Calculated results with some random noise added

{"formula": "monoclinic HfO2", "sg": "P21/c", "case": "C on O's site next to Nb on Hf's site", "xc": "approximate HSE", "E_bind (C_O• + Nb_Hf• -> (C_O-Nb_Hf)••, energy cost of separating the pair) [eV]": 0.83}